Neural-network predictions for materials that may not exist (not first-principles results)

* amorphous Ti86Si14 oxide: ML-r²SCAN+rVV10 (remark: a learned potential made the glass) formation energy relative to the pure elements -3.24 eV atom⁻¹
* amorphous GeTeSe (atomic ratio Ge:Te:Se = 44:16:40): ML-r²SCAN+rVV10 (remark: a learned potential made the glass) formation energy relative to the pure elements -0.09 eV atom⁻¹
* amorphous GeTeSe (atomic ratio Ge:Te:Se = 57:19:24): ML-r²SCAN+rVV10 (remark: a learned potential made the glass) formation energy relative to the pure elements 0.01 eV atom⁻¹
* amorphous Y88Al12 oxynitride with 94% N: ML-r²SCAN+rVV10 (remark: a learned potential made the glass) formation energy relative to the pure elements -1.82 eV atom⁻¹
* amorphous GaSiTeSe (atomic ratio Ga:Si:Te:Se = 5:8:59:28): ML-r²SCAN+rVV10 (remark: a learned potential made the glass) formation energy relative to the pure elements -0.06 eV atom⁻¹
* amorphous GaSbTeSe (atomic ratio Ga:Sb:Te:Se = 5:66:16:13): ML-r²SCAN+rVV10 (remark: a learned potential made the glass) formation energy relative to the pure elements 0.01 eV atom⁻¹
* amorphous MoTaCuP (atomic ratio Mo:Ta:Cu:P = 51:19:14:16): ML-r²SCAN (remark: a learned potential made the glass) formation energy relative to the pure elements -0.04 eV atom⁻¹
* amorphous NbAs (atomic ratio Nb:As = 87:13): ML-r²SCAN+rVV10 (remark: a learned potential made the glass) formation energy relative to the pure elements -0.09 eV atom⁻¹